Predictions of a model fitted to DFT (not simulated directly)

[ML-r²SCAN] BaZr(PO4)2 (P-3m1): in-plane electron effective mass m*ab = 0.7 m_0
[ML-r2SCAN+rVV10] K3CuSe2 (R-3c): minimum lattice contribution to the thermal conductivity = 0.36 W/(m K)